Task: estimate the ML-DFT (r2SCAN) result for the VSi2/N-terminated diamond(110) contact.
Answer: interfacial energy 5.07 J/m^2

Task: estimate the ML-DFT (r2SCAN) result for the Nb3Te/InGaP2(001) contact.
Answer: interfacial energy -0.11 J/m^2

Task: estimate the ML-DFT (r2SCAN) result for Rh3Se8 on AlGaAs2(110).
Answer: interfacial energy 0.50 J/m^2

Task: estimate the ML-DFT (r2SCAN) result for the TiSi/InGaP2(110) contact.
Answer: interfacial energy 0.69 J/m^2

Task: estimate the ML-DFT (r2SCAN) result for the Cu2Sb/H-terminated diamond(110) contact.
Answer: interfacial energy -0.31 J/m^2

Task: estimate the ML-DFT (r2SCAN) result for the ScGa/InAlP2(110) contact.
Answer: interfacial energy -0.63 J/m^2

Task: estimate the ML-DFT (r2SCAN) result for the Ni3Sb/F-terminated diamond(100) contact.
Answer: interfacial energy -3.09 J/m^2

Q: What does ML-DFT (r2SCAN) give for Ca5Ag3 on Si(111), with segregated Se?
A: The interfacial energy is -0.83 J/m^2.

Task: estimate the ML-DFT (r2SCAN) result for the Rh2Si/ZnO(000-1) contact.
Answer: interfacial energy 0.89 J/m^2

Task: estimate the ML-DFT (r2SCAN) result for the Ti5Si3/AlGaN2(000-1) contact.
Answer: interfacial energy 0.27 J/m^2

Task: estimate the ML-DFT (r2SCAN) result for MgEr on GaN(10-10).
Answer: interfacial energy -1.45 J/m^2

Q: What does ML-DFT (r2SCAN) give for VSn2 on In2AsP(001)?
A: The interfacial energy is 0.65 J/m^2.

Task: estimate the ML-DFT (r2SCAN) result for the TiRh3/β-Ga2O3(-201) contact.
Answer: interfacial energy 0.53 J/m^2

Task: estimate the ML-DFT (r2SCAN) result for the PdSb2/4H-SiC(0001) contact.
Answer: interfacial energy 1.70 J/m^2

Q: What does ML-DFT (r2SCAN) give for NiSi on GaSb(110)?
A: The interfacial energy is 1.05 J/m^2.

Q: What does ML-DFT (r2SCAN) give for AuSb2 on Si(110), with segregated Sn?
A: The interfacial energy is 0.72 J/m^2.